Values estimated by a neural network for known or invented materials (not first-principles results)

Calculations on YAg2SbS4 [P2/m] (at 300 K) with ML-r2SCAN+rVV10 yield an isotopically pure lattice thermal conductivity of 0.85 W/mK.
Calculations on the orthorhombic NiSi(001)/spinel Ag2MoO4(111) interface with ML-r2SCAN+rVV10 with HSE06 band edges (remark: this method failed a lab check) yield a Schottky barrier Φ_n of 1.30 eV.
Calculations on the hydrogen interstitial in SrSn3O4 [P-62c] with an ML model of the study of a defect (r2SCAN, against HSE06's band edges) (remark: further charges may be stable) yield a defect formation energy E_f (E_F at midgap, most favorable chemical potentials) of 1.41 eV.
With ML-HSE06, we obtain for the (110) face of SrTi3O7 [Pnma] (from the bulk band edges) an IP of 7.62 eV.
With ML-r2SCAN+U and HSE06, we obtain for Co2(TeO3)Cl2 [P2_1/m] a static k value of 8.7.
With ML-r2SCAN+rVV10, we obtain for Cs3RbNa3Ag2Br9 [P21] a m_h of 3.03 m₀.
With ML-r2SCAN+rVV10 with HSE06 band edges, we obtain for monolayer MoS2 on Ru(0001) (remark: this method failed a lab check) a Schottky barrier Φ_n of 0.74 eV.
Calculations on Mg(VO)2(PO4)2 [C2/m] with ML-r2SCAN+U yield an effective mass of electrons of 6.1 m₀.
Calculations on the (120) surface of AcMgSb2 [Pbcm] with ML-r2SCAN+rVV10 yield a workfunction of 3.87 eV.
Calculations on the (10-1) face of Mg2Al8Zn2B2O19 [P2_1] (from the bulk band edges) with ML-HSE06 yield an IP of 7.97 eV.
Calculations on Ca2SiO4 [Pbcm] with ML-HSE06 yield a static k value of 8.6.
Calculations on RbBa2Li3Cu3(PO4)3 [P1] with ML-HSE06 yield a predicted bandgap of 3.54 eV.
With ML-r2SCAN with HSE06 band edges, we obtain for Y on Sr's site in SrMo3O10 [P21/c] (in the growth that favours it most) (remark: further charges may be stable) an E_form (E_F at midgap) of -0.17 eV.
With ML-HSE06, we obtain for Lu12Ge24N43 [Cmm2] a predicted bandgap of 0.08 eV.
Calculations on Hf(0001)/1L-WSSe (S side down) with ML-r2SCAN+rVV10 yield a rigid work of separation of 2.71 J m⁻².
With ML-r²SCAN, we obtain for amorphous Bi0.64W0.36O2.04 (remark: a learned potential made the glass) a zero-frequency dielectric constant of 21.3.
Calculations on MnY2S4 [C2/m] with ML-r²SCAN yield a direction-averaged coefficient of linear thermal expansion (CLTE) at 300 K of 12.2 ppm/°C.
Calculations on Mg2SiGe3N2 [P6_3] with ML-r²SCAN yield a modulus of elasticity in shear of 60 GPa.
With ML-HSE06, we obtain for the (0001) face of GePTe3 [R-3] (from the bulk band edges) an IP of 5.11 eV.
With ML-r²SCAN, we obtain for Ce2Ge3MoN8 [Cmcm] a direction-averaged coefficient of linear thermal expansion (CLTE) at 300 K of 5.5 ppm/°C.
Calculations on the monoclinic NbTe2(20-1)/cubic BP(110) interface with ML-r2SCAN+rVV10 with HSE06 band edges (remark: this method failed a lab check) yield a Schottky barrier Φ_n of 1.07 eV.
Calculations on O [P3_221] with ML-r2SCAN+rVV10 yield a predicted bandgap of 3.06 eV.
Calculations on Mn4SiC2Sb [C2] with ML-r²SCAN yield a bulk modulus K of 109 GPa.
With ML-r2SCAN with HSE06 band edges, we obtain for an oxygen vacancy in SrAl2O(BO3)2 [R32] (remark: further charges may be stable) a (0/-) acceptor level above the valence band of 6.30 eV.